Approximate values from a learned model for known or invented materials (not first-principles results).

Task: estimate the ML-r²SCAN shifted to the HSE06 gap result for monoclinic KSr(BF₄)₃ [Cm].
Answer: refractive index at 589 nm 1.34

Task: estimate the ML-r²SCAN shifted to the HSE06 gap result for tetragonal lanthanum tantalate [I4₁/a].
Answer: refractive index at 589 nm 2.0

Q: What does ML-r²SCAN+rVV10 shifted to the HSE06 gap give for tetragonal Ba₃In₂O₅I₂ [I4/mmm]?
A: The refractive index at 589 nm is 2.2.

Q: What does ML-r²SCAN+U+rVV10 shifted to the HSE06 gap give for trigonal Cs₃BaNi₃F₁₃ [P3̄1m]?
A: The refractive index at 589 nm is 1.7.

Task: estimate the ML-r²SCAN+rVV10 shifted to the HSE06 gap result for TlInBr4 [R3c].
Answer: refractive index at 589 nm 2.0

Q: What does ML-r²SCAN+rVV10 shifted to the HSE06 gap give for NdLu2AgGeSe7 [P-1]?
A: The refractive index at 589 nm is 3.1.

Task: estimate the ML-r²SCAN+U+rVV10 shifted to the HSE06 gap result for cubic Tl₂LiMoI₆ [Fm3̄m].
Answer: refractive index at 589 nm 2.7

Q: What does ML-r²SCAN+rVV10 shifted to the HSE06 gap give for triclinic C₁₀H₆Br₄CuF₂Ba₂ [P1̄]?
A: The refractive index at 589 nm is 1.9.